A fitted model's guesses for materials that may not exist (not simulated directly).

compound  symmetry  theory  elastic shear modulus [GPa]
Fe4Rh3Ir9  P4/mmm  ML-r²SCAN  165
In2SrAg3Bi4  P-4m2  ML-r²SCAN+rVV10  9.9
Os4Ge3Si  R3  ML-PBEsol  76
SrZrIn2  Pnma  ML-r²SCAN  27.8
Ca2Pd6V  Pmm2  ML-r²SCAN  37.9
ScMnRhGe2  I-4m2  ML-r²SCAN  54
K2MgCr4O8  P2/m  ML-r²SCAN  79
YZr10TiSi8  P4mm  ML-r²SCAN  82